Values estimated by a neural network for real and hypothetical materials (not first-principles results).

When KHg2F8 [P-1] is calculated with ML-HSE06, the predicted band-gap energy is 0.74 eV.
When the (010) surface of NiAu2(CN)8·8H2O [P-1] (from the bulk band edges) is calculated with ML-r2SCAN+rVV10, the IP is 6.50 eV.
We ran ML-HSE06 with spin–orbit coupling on Si1−xGex (x = 0.84375)/AlAs1−xPx (x = 0.5) on a (001) Si0.3125Ge0.6875 substrate (remark: this method failed a lab check) and found that its hole barrier from Si0.15625Ge0.84375 into AlAs0.5P0.5 is 1.30 eV.
We ran ML-r2SCAN on the Hf4CuSi4/Si(001) interface, with Te segregation and found that its interfacial energy per unit area (γ_int) is 1.25 J/m².
We ran ML-r2SCAN+rVV10 on amorphous P25Sb23Te52 (remark: a learned potential made the glass) and found that its modulus of elasticity in tension is 22.3 GPa.
We ran ML-r2SCAN with HSE06 band edges on the Cl_{O} defect in monoclinic As2 O7 Zn2 [C2/c] (remark: further charges may be stable) and found that its (0/-) CTL above the VBM is 2.84 eV.
When orthorhombic Mo3 Re1 V4(021) [Pmmm] is calculated with ML-r2SCAN, the work function Φ is 4.06 eV.
When ZrScSiSrON glass (20.6 at.% Zr, 8.5 at.% Sc, 7 at.% Si, 2.7 at.% Sr, 42.2 at.% O and 19 at.% N) is calculated with ML-r2SCAN with HSE06's shift (remark: a learned potential made the glass; this method failed a lab check), the predicted E_Tauc is 3.65 eV.
We ran ML-r2SCAN on amorphous Sr54Si34La12 oxide (remark: a learned potential made the glass) and found that its energy of formation per atom is -3.24 eV per atom.
We ran ML-HSE06 on trigonal F14 Na2 Ru1 Y2 Zn1 [P3] and found that its predicted band-gap energy is 2.81 eV.
When YGaO3 [Pnma] is calculated with ML-r2SCAN+U, the K0 is 198 GPa.
We ran ML-r2SCAN+rVV10 on monoclinic Ag2 F6 Sn1 [C2/m] and found that its formation energy per atom is -2.05 eV per atom.